Learned estimates of DFT results for possibly hypothetical materials:

compound; method; remark; conduction band offset of the second layer with respect to the first layer [eV]
β-Al₀.₅In₀.₂₅Ga₁.₂₅O₃–β-(AlₓGa₁₋ₓ)₂O₃ (x = 0.375) heterointerface, pseudomorphic on β-Al₀.₇₅Ga₁.₂₅O₃(2̄01); an ML model of a dielectric-dependent hybrid+SOC; this method failed a lab check; 0.37
β-AlGaO₃–β-(AlₓGa₁₋ₓ)₂O₃ (x = 0.75) heterointerface, pseudomorphic on β-In₀.₂₅Ga₁.₇₅O₃(010); an ML model of a dielectric-dependent hybrid+SOC; this method failed a lab check; 0.37
BiGaO₃–PbTiO₃ heterointerface, pseudomorphic on SrSnO₃(001); an ML model of a dielectric-dependent hybrid+SOC; this method failed a lab check; -0.33
β-(AlₓGa₁₋ₓ)₂O₃ (x = 0.375)–β-Al₀.₇₅In₀.₅Ga₀.₇₅O₃ heterointerface, pseudomorphic on β-AlGaO₃(010); an ML model of a dielectric-dependent hybrid+SOC; this method failed a lab check; -0.97
NaTaO₃–LaₓY₁₋ₓScO₃ (x = 0.5) heterointerface, pseudomorphic on PbSnO₃(001); an ML model of a dielectric-dependent hybrid+SOC; this method failed a lab check; 2.18
β-Al₁.₅In₀.₂₅Ga₀.₂₅O₃–β-(AlₓGa₁₋ₓ)₂O₃ (x = 0.625) heterointerface, pseudomorphic on β-Al₀.₂₅Ga₁.₇₅O₃(010); an ML model of a dielectric-dependent hybrid+SOC; this method failed a lab check; 0.35
KTaO₃–YLuO₃ heterointerface, pseudomorphic on SrZrO₃(001); an ML model of a dielectric-dependent hybrid+SOC; this method failed a lab check; 2.93
PbSnO₃–AgNbO₃ heterointerface, pseudomorphic on Ba₀.₅Ca₀.₅Zr₀.₅Hf₀.₅O₃(001); an ML model of a dielectric-dependent hybrid+SOC; this method failed a lab check; -0.55
SrZrO₃–KTaO₃ heterointerface, pseudomorphic on LaGaO₃(001); an ML model of a dielectric-dependent hybrid+SOC; this method failed a lab check; -1.92
NaSbO₃–KₓAg₁₋ₓTaO₃ (x = 0.5) heterointerface, pseudomorphic on PrScO₃(001); an ML model of a dielectric-dependent hybrid+SOC; this method failed a lab check; 1.43
SrSnO3/BiSc0.25In0.75O3 on Ba0.5Pb0.5TiO3(001); an ML model of a dielectric-dependent hybrid+SOC; this method failed a lab check; 0.71
KTaₓNb₁₋ₓO₃ (x = 0.75)–SrSnO₃ heterointerface, pseudomorphic on KTaO₃(001); an ML model of a dielectric-dependent hybrid+SOC; this method failed a lab check; 0.54
β-(AlₓGa₁₋ₓ)₂O₃ (x = 0.625)–β-(AlₓGa₁₋ₓ)₂O₃ (x = 0.25) heterointerface, pseudomorphic on β-LuGaO₃(010); an ML model of a dielectric-dependent hybrid+SOC; this method failed a lab check; -0.82
LaGaₓIn₁₋ₓO₃ (x = 0.75)–AgNbO₃ heterointerface, pseudomorphic on SrSnO₃(001); an ML model of a dielectric-dependent hybrid+SOC; this method failed a lab check; -2.27
La₀.₅Y₀.₅Ga₀.₅Lu₀.₅O₃–KTaₓNb₁₋ₓO₃ (x = 0.5) heterointerface, pseudomorphic on BaSn₀.₅Ge₀.₅O₃(001); an ML model of a dielectric-dependent hybrid+SOC; this method failed a lab check; -3.32
β-Al1.25In0.5Ga0.25O3/β-Al0.5Ga1.5O3 on β-AlIn0.25Ga0.75O3(−201); an ML model of a dielectric-dependent hybrid+SOC; this method failed a lab check; -0.27
β-(AlₓGa₁₋ₓ)₂O₃ (x = 0.75)–β-Al₀.₇₅In₀.₅Ga₀.₇₅O₃ heterointerface, pseudomorphic on β-Ga₂O₃(2̄01); an ML model of a dielectric-dependent hybrid+SOC; this method failed a lab check; -1.02
β-(AlₓGa₁₋ₓ)₂O₃ (x = 0.125)–β-Al₁.₂₅In₀.₂₅Ga₀.₅O₃ heterointerface, pseudomorphic on β-Al₀.₂₅In₀.₂₅Ga₁.₅O₃(001); an ML model of a dielectric-dependent hybrid+SOC; this method failed a lab check; 0.47
β-Al₀.₅In₀.₂₅Ga₁.₂₅O₃–β-(AlₓGa₁₋ₓ)₂O₃ (x = 0.75) heterointerface, pseudomorphic on β-AlGaO₃(001); an ML model of a dielectric-dependent hybrid+SOC; this method failed a lab check; 1.23
PbTiO₃–BiYO₃ heterointerface, pseudomorphic on NdGaO₃(001); an ML model of a dielectric-dependent hybrid+SOC; this method failed a lab check; 1.36
SrGeO₃–KNbO₃ heterointerface, pseudomorphic on SrTiO₃(001); an ML model of a dielectric-dependent hybrid+SOC; this method failed a lab check; 0.59
SrTiO₃–LaInₓLu₁₋ₓO₃ (x = 0.5) heterointerface, pseudomorphic on PbZr₀.₅Hf₀.₅O₃(001); an ML model of a dielectric-dependent hybrid+SOC; this method failed a lab check; 2.59
La0.5Bi0.5InO3/BaSnO3 on PrScO3(001); an ML model of a dielectric-dependent hybrid+SOC; this method failed a lab check; -1.91
β-Al0.25Ga1.75O3/β-Ga2O3 on β-Al1.5Ga0.5O3(001); an ML model of a dielectric-dependent hybrid+SOC; this method failed a lab check; -0.22
KₓNa₁₋ₓNbO₃ (x = 0.5)–SrHfₓSn₁₋ₓO₃ (x = 0.25) heterointerface, pseudomorphic on BaTiO₃(001); an ML model of a dielectric-dependent hybrid+SOC; this method failed a lab check; 1.85
KNbO₃–SrZrO₃ heterointerface, pseudomorphic on K₀.₅Ag₀.₅SbO₃(001); an ML model of a dielectric-dependent hybrid+SOC; this method failed a lab check; 2.58
LaGaO₃–BaTiO₃ heterointerface, pseudomorphic on BaSnO₃(001); an ML model of a dielectric-dependent hybrid+SOC; this method failed a lab check; -1.78
β-Lu1.25In0.25Ga0.5O3/β-Lu2O3 on β-AlIn0.25Ga0.75O3(−201); an ML model of a dielectric-dependent hybrid+SOC; this method failed a lab check; 1.05
β-(AlₓGa₁₋ₓ)₂O₃ (x = 0.625)–β-Al₁.₂₅In₀.₅Ga₀.₂₅O₃ heterointerface, pseudomorphic on β-In₀.₅Ga₁.₅O₃(2̄01); an ML model of a dielectric-dependent hybrid+SOC; this method failed a lab check; -0.21
β-(AlₓGa₁₋ₓ)₂O₃ (x = 0.125)–β-Ga₂O₃ heterointerface, pseudomorphic on β-Al₀.₅In₀.₅GaO₃(010); an ML model of a dielectric-dependent hybrid+SOC; this method failed a lab check; -0.22
PbTiO₃–BaTiO₃ heterointerface, pseudomorphic on LaAl₀.₅Ga₀.₅O₃(001); an ML model of a dielectric-dependent hybrid+SOC; this method failed a lab check; -0.06
PbSnO3/La0.5Bi0.5ScO3 on CaSnO3(001); an ML model of a dielectric-dependent hybrid+SOC; this method failed a lab check; 0.89